Compound, Symmetry, Theory, Debye temperature [K]
HfMnZr6, P4/mmm, ML-DFT-r2SCAN, 282
hafnium gallium tungsten carbide (Hf₁₈GaW₇C₂₃), Pmmm, ML-DFT-r2SCAN, 524
calcium silver arsenide (CaAgAs), P6̄m2, ML-DFT-r2SCAN, 284
intermetallic TaNbW₂, P4/mmm, ML-DFT-r2SCAN, 284